Machine-learning estimates (not calculations).

1. Mn5B2As [No. 140]: ML-r2SCAN meta-GGA estimated band gap 0.00 eV
2. LaVO4 [No. 141], H interstitial, in the growth environment that most promotes this defect: ML-r²SCAN with HSE06 band edges (remark: further charges may be stable) E_form (E_F at midgap) 0.12 eV
3. CuZn2AlS4 [No. 121], Li substitutional on Zn, in the growth environment that most promotes this defect: ML-r²SCAN with HSE06 band edges (remark: further charges may be stable) E_form (E_F at midgap) -0.25 eV
4. MoSe2 monolayer supported on Cd(10-10): ML-r²SCAN+rVV10 work of adhesion W_adh for rigid separation 0.43 J/m²
5. Au2PoCl6 [No. 148]: ML-r²SCAN+rVV10 G 6.3 GPa
6. (210) MnGeO4 surface [No. 83], from the bulk band edges: ML-r2SCAN meta-GGA ionization potential (IP) 7.88 eV
7. GeS2 [No. 43], neutral Ge vacancy defect, Ge-rich chemical potentials: ML-r²SCAN+rVV10 defect formation enthalpy ΔH_f 2.15 eV
8. La4CeGe2HSe9 [R3m], interstitial La: ML-HSE06 hybrid DFT (remark: further charges may be stable) (+/0) defect level above the top of the valence band 1.75 eV